About these data: all values are estimated by a machine-learned model of the named method and are neither calculated nor measured. Some random noise has been added.

The surrogate r2SCAN data give the dopant segregation energy for the Gd/Si(001) heterointerface hosting the Bi_Si substitutional defect (remark: an idealized interface) as -2.4 eV.
Note on the Zn interstitial with Se occupying one O site as its nearest neighbour in α-Al2O3: defect binding energy (pair and separate parts all uncharged, positive means bound) with surrogate HSE06 is about -0.3 eV.
Modelling an added Cl atom on top of the layer and the W adatom in adjacent positions in the monolayer MoSe2 lattice (remark: all defects neutral) with surrogate HSE06, one finds that the pair binding energy is 1.96 eV.
The predicted segregation energy per atom (most stable interface position minus a position inside the semiconductor) for substitutional In located at the Si(001)/Al (fcc) boundary (remark: an idealized interface), using surrogate r2SCAN, is -1.27 eV.
